Estimated by a model fitted to DFT

a Mo (110)/δ-MoN-type MoN (0001) stack was studied in ML-r2SCAN+rVV10 (remark: this method has passed no lab check, and failed one on pairs that react), where its work of separation (WoS) equals 4.9 J/m². Within ML-r2SCAN+rVV10, Pbcn W2C(111) on P63/mmc VP(10-10) is found to have a work of interfacial separation of 3.54 J/m². Within ML-r2SCAN+rVV10, a NbBO₄ (110) [I4₁/amd]/BaTiO₃ (210) [P4mm] stack is found to have a work of interfacial separation of 1.11 J/m². Within ML-r2SCAN+rVV10, a Pt₃Te₄ (0001) [R-3m]/XeF₂ (101) [I4/mmm] stack (remark: this method failed a lab check: work of separation) is found to have a work of interfacial separation of 0.21 J/m². Pm-3m AuZn(111) on Pm-3m RbCaF3(100) was studied in ML-r2SCAN+rVV10 (remark: this method failed a lab check: work of separation), where its work of interfacial separation equals 0.61 J/m². Within ML-r2SCAN+rVV10, a PbTiO₃ (100) [P4mm]/TeO₂ (100) [P4₁2₁2] stack is found to have a work of interfacial separation of 1.12 J/m². a HfC (100) [Fm-3m]/Y₂BiO₂ (103) [I4/mmm] stack was studied in ML-r2SCAN+rVV10, where its work of interfacial separation equals 1.44 J/m². an AgGaTe₂ (101) [I-42d]/BP (110) [F-43m] stack was studied in ML-r2SCAN+rVV10, where its work of interfacial separation equals 0.68 J/m².